Neural-network predictions for materials that may not exist (not first-principles results):

We ran ML-HSE06 + spin-orbit coupling on the AlGaP (Al fraction 0.6875)/In0.1875Al0.625Ga0.1875P interface on a (001) Al0.5Ga0.5P substrate (remark: this method failed a lab check) and found that its valence band discontinuity ΔE_v (positive if higher in Al0.6875Ga0.3125P) is -0.12 eV. When the GaAsP (P fraction 0.25)/InAs interface on a (110) Si0.75Ge0.25 substrate is calculated with ML-HSE06 + spin-orbit coupling (remark: this method failed a lab check), the valence band discontinuity ΔE_v (positive if higher in GaAs0.75P0.25) is -0.56 eV. We ran ML-HSE06 + spin-orbit coupling on the In0.0625Al0.125Ga0.8125As/HgMgS (Hg fraction 0.0625) interface on a (001) GaAs substrate (remark: this method failed a lab check) and found that its valence band discontinuity ΔE_v (positive if higher in In0.0625Al0.125Ga0.8125As) is 2.23 eV. We ran ML-HSE06 + spin-orbit coupling on the AlN/In0.1875Al0.125Ga0.6875N interface on a (0001) GaN substrate (remark: this method failed a lab check) and found that its valence band discontinuity ΔE_v (positive if higher in AlN) is -0.66 eV. When In0.75Ga0.25As/InP on GaAs(001) is calculated with ML-HSE06 + spin-orbit coupling (remark: this method failed a lab check), the valence band discontinuity ΔE_v (positive if higher in In0.75Ga0.25As) is 0.56 eV. When the InAlP (In fraction 0.125)/In0.0625Al0.4375Ga0.5As interface on a (110) GaAs substrate is calculated with ML-HSE06 + spin-orbit coupling (remark: this method failed a lab check), the valence band discontinuity ΔE_v (positive if higher in In0.125Al0.875P) is -0.67 eV. When Hg0.6875Zn0.3125S0.6875Te0.3125/In0.8125Ga0.1875As0.6875Sb0.3125 on InP(001) is calculated with ML-HSE06 + spin-orbit coupling (remark: this method failed a lab check), the valence band discontinuity ΔE_v (positive if higher in Hg0.6875Zn0.3125S0.6875Te0.3125) is -0.65 eV. We ran ML-HSE06 + spin-orbit coupling on AlP0.625Sb0.375/In0.1875Al0.25Ga0.5625As on GaAs(001) (remark: this method failed a lab check) and found that its valence band discontinuity ΔE_v (positive if higher in AlP0.625Sb0.375) is 0.02 eV. We ran ML-HSE06 + spin-orbit coupling on the In0.8125Al0.1875As0.1875P0.8125/In0.6875Al0.1875Ga0.125As0.8125Sb0.1875 interface on a (001) InAs0.5625P0.4375 substrate (remark: this method failed a lab check) and found that its valence band discontinuity ΔE_v (positive if higher in In0.8125Al0.1875As0.1875P0.8125) is -0.43 eV. When the Al0.25Ga0.75As0.0625Sb0.9375/In0.8125Al0.1875As0.75Sb0.25 interface on a (001) GaSb substrate is calculated with ML-HSE06 + spin-orbit coupling (remark: this method failed a lab check), the valence band discontinuity ΔE_v (positive if higher in Al0.25Ga0.75As0.0625Sb0.9375) is 0.32 eV. When the Al0.625Ga0.375As0.125P0.875/GaAsP (P fraction 0.25) interface on a (001) InP substrate is calculated with ML-HSE06 + spin-orbit coupling (remark: this method failed a lab check), the valence band discontinuity ΔE_v (positive if higher in Al0.625Ga0.375As0.125P0.875) is -0.48 eV. We ran ML-HSE06 + spin-orbit coupling on the InGaAs (In fraction 0.8125)/InGaP (In fraction 0.25) interface on a (110) GaAs substrate (remark: this method failed a lab check) and found that its valence band discontinuity ΔE_v (positive if higher in In0.8125Ga0.1875As) is 0.75 eV. When the In0.5Al0.125Ga0.375As/AlAsP (P fraction 0.75) interface on a (001) In0.25Ga0.75P substrate is calculated with ML-HSE06 + spin-orbit coupling (remark: this method failed a lab check), the valence band discontinuity ΔE_v (positive if higher in In0.5Al0.125Ga0.375As) is 1.11 eV. We ran ML-HSE06 + spin-orbit coupling on the CdMgSe (Cd fraction 0.8125)/InGaAs (In fraction 0.6875) interface on a (110) InAs substrate (remark: this method failed a lab check) and found that its valence band discontinuity ΔE_v (positive if higher in Cd0.8125Mg0.1875Se) is -1.05 eV. When the SiGe (Ge fraction 0.875)/Ge interface on a (001) In0.1875Al0.8125As substrate is calculated with ML-HSE06 + spin-orbit coupling (remark: this method failed a lab check), the valence band discontinuity ΔE_v (positive if higher in Si0.125Ge0.875) is -0.06 eV. When Al0.8125Ga0.1875Sb/GaAs0.125Sb0.875 on InP(001) is calculated with ML-HSE06 + spin-orbit coupling (remark: this method failed a lab check), the valence band discontinuity ΔE_v (positive if higher in Al0.8125Ga0.1875Sb) is -0.26 eV. We ran ML-HSE06 + spin-orbit coupling on the In0.1875Ga0.8125As0.5625P0.4375/In0.125Al0.8125Ga0.0625As0.625P0.25Sb0.125 interface on a (001) GaAs substrate (remark: this method failed a lab check) and found that its valence band discontinuity ΔE_v (positive if higher in In0.1875Ga0.8125As0.5625P0.4375) is 0.08 eV. We ran ML-HSE06 + spin-orbit coupling on the CdS/In0.875Al0.125As0.0625P0.9375 interface on a (001) InP substrate (remark: this method failed a lab check) and found that its valence band discontinuity ΔE_v (positive if higher in CdS) is -0.90 eV. When the ZnCdSe (Zn fraction 0.6875)/Al0.625Ga0.375As0.375Sb0.625 interface on a (001) InP substrate is calculated with ML-HSE06 + spin-orbit coupling (remark: this method failed a lab check), the valence band discontinuity ΔE_v (positive if higher in Zn0.6875Cd0.3125Se) is -1.16 eV. When the CdMgTe (Cd fraction 0.5)/HgCdTe (Hg fraction 0.125) interface on a (110) CdTe substrate is calculated with ML-HSE06 + spin-orbit coupling (remark: this method failed a lab check), the valence band discontinuity ΔE_v (positive if higher in Cd0.5Mg0.5Te) is -0.40 eV. We ran ML-HSE06 + spin-orbit coupling on the HgMgS (Hg fraction 0.5)/ZnSTe (Te fraction 0.125) interface on a (110) GaAs substrate (remark: this method failed a lab check) and found that its valence band discontinuity ΔE_v (positive if higher in Hg0.5Mg0.5S) is -0.49 eV. We ran ML-HSE06 + spin-orbit coupling on the InAs/GaAsP (P fraction 0.375) interface on a (001) ZnSe substrate (remark: this method failed a lab check) and found that its valence band discontinuity ΔE_v (positive if higher in InAs) is 0.46 eV. We ran ML-HSE06 + spin-orbit coupling on the AlGaAs (Al fraction 0.375)/Al0.375Ga0.625As0.3125Sb0.6875 interface on a (001) InP substrate (remark: this method failed a lab check) and found that its valence band discontinuity ΔE_v (positive if higher in Al0.375Ga0.625As) is -0.48 eV. When the ZnSeTe (Te fraction 0.5)/CdMgS (Cd fraction 0.75) interface on a (110) InAs substrate is calculated with ML-HSE06 + spin-orbit coupling (remark: this method failed a lab check), the valence band discontinuity ΔE_v (positive if higher in ZnSe0.5Te0.5) is 1.14 eV.